- MoFe2Sc4S2O18(0 1 0) slab (space group C222): ML-r²SCAN ionization potential (IP) 7.32 eV
- junction between InxGa1−xAs (x = 0.875) and InxGa1−xSb (x = 0.125), strained to InP (001): ML-HSE06 + SOC (remark: this method failed a lab check) valence-band edge of In0.875Ga0.125As above that of In0.125Ga0.875Sb -0.79 eV